Estimates for ideal, clean interfaces

[ML-r2SCAN+rVV10] P4/mmm TiAlN2(001) [rock salt (100)] on R-3m Sb(01-15): work of separation W_sep = 1.21 J/m^2
[ML-r2SCAN+rVV10] Pnma CaSnO3(100) covered by F-43m GaP(110): work of separation W_sep = 1.51 J/m^2
[ML-r2SCAN+rVV10] interface between Sb(0001) and SiC(11−20) (4H type) (remark: this method failed its lab check): work of separation W_sep = 0.88 J/m^2
[ML-r2SCAN+rVV10] Fm-3m ThSe(100) covered by P4_2/mnm IrO2(100): work of separation W_sep = 4.45 J/m^2
[ML-r2SCAN+rVV10] Cmc2_1 WP2(021) covered by P6_3/mmc Ti(0001): work of separation W_sep = 4.37 J/m^2
[ML-r2SCAN+rVV10] Fm-3m NaCl(100) covered by P-42_1c Pd4S(001) (remark: this method failed a lab check: work of separation): work of separation W_sep = 0.64 J/m^2
[ML-r2SCAN+rVV10] interface between Ca(001) and delafossite-type PdCoO2(01−11) (remark: this method has passed no lab check, and failed one on pairs that react): work of separation W_sep = 3.28 J/m^2
[ML-r2SCAN+rVV10] I4/mcm RbN3(112) covered by P4/nmm CaHBr(001): work of separation W_sep = 0.18 J/m^2
[ML-r2SCAN+rVV10] F-43m SiC(110) covered by Fm-3m LiBr(110): work of separation W_sep = 0.74 J/m^2
[ML-r2SCAN+rVV10] Cmcm HfSi2(010) covered by Fm-3m ZrC(100): work of separation W_sep = 2.83 J/m^2
[ML-r2SCAN+rVV10] P-62m SrP(10-10) covered by F-43m NbFeSb(110): work of separation W_sep = 2.12 J/m^2
[ML-r2SCAN+rVV10] interface between TiN(001) and Fe2P-type Pd2Si(10−11) (remark: this method has passed no lab check, and failed one on pairs that react): work of separation W_sep = 1.59 J/m^2